# Learned estimates of DFT results for real and hypothetical materials (not simulated directly)

Crystal, Symmetry, Case, Functional, Remark, Result
Zn₂SrK₃Ge₂, Pm, -, ML-hybrid DFT (HSE06), -, predicted band gap 0.0 eV
AlZr₄C₃, P6₃/mmc, (101̄0) facet, ML-RPBE, -, adsorption energy of N by RPBE -1.9 eV
ScAgS₂, R3̄m, (101̄4) facet, ML-DFT (r2SCAN), -, surface energy 0.4 J/m2
InGd₃S₆, Pnnm, "(110) facet, from the bulk band edges", ML-DFT (r2SCAN), -, ionization potential 6.2 eV
WSrBa₂O₆, P2₁/c, -, ML-DFT (r2SCAN), -, predicted band gap 3.4 eV
glassy Si₀.₅₄La₀.₄₆O₁.₅₁₇N₀.₁₆₉, -, -, ML-r2SCAN with HSE06's shift, a learned potential made the glass; this method failed a lab check, predicted Tauc gap 5.3 eV
Au₂MgO₄, P2₁/c, -, ML-DFT (r2SCAN), -, bulk modulus 107 GPa
film of TiSi₂(111) [Fddd] on CsPbF₃(100), -, -, ML-r2SCAN+rVV10, this method failed a lab check, work of separation 0.6 J/m²
GaP/AlP₀.₂₅As₀.₇₅ heterojunction grown on GaP(110), -, -, ML-HSE06 with spin–orbit coupling, this method failed a lab check, electron barrier from the first layer into the second -0.7 eV
ZrO₂, P2₁/c, "Co_Zr defect, in the growth regime where the defect forms most readily", ML-r2SCAN with HSE06 band edges, further charges may be stable, formation energy with Fermi level in mid gap 1.4 eV
InZnAsTe, R3m, "Sn_In defect, in the growth regime where the defect forms most readily", ML-r2SCAN+rVV10 with HSE06 band edges, further charges may be stable, formation energy with Fermi level in mid gap 0.1 eV
BaPtP, P4/nmm, -, ML-DFT (r2SCAN), -, plasma frequency 3.8 eV
glassy Ge₃₉As₁₈Te₁₇Se₂₆, -, -, ML-r2SCAN+rVV10, a learned potential made the glass, Young's modulus 29 GPa
YHgRbCl₆, P3̄1c, -, ML-r2SCAN+rVV10, -, electron effective mass 1.2 m_e
V₄Mn₃HfAs₆, R3m, -, ML-DFT (r2SCAN), -, resistivity at 300 K 115 μΩ cm
amorphous La50Si46Ta4 oxide, -, -, an ML model of a learned potential, -, density 4.8 g/cm³